# Learned estimates of DFT results (not first-principles results)

Q: What does ML-r²SCAN give for amorphous SiO2/HfO2 with an oxide layer of 50% Ba and 50% Ta (remark: a learned potential made the glass; this method failed a lab check; the HfO2 is largely crystalline)?
A: The threshold shift is -0.784 V.

Task: estimate the ML-r²SCAN result for a stack with a mixed oxide of niobium (75%) and neodymium (25%) between amorphous SiO2 and amorphous HfO2 (remark: a learned potential made the glass; this method failed a lab check; the HfO2 is largely crystalline).
Answer: threshold shift -0.239 V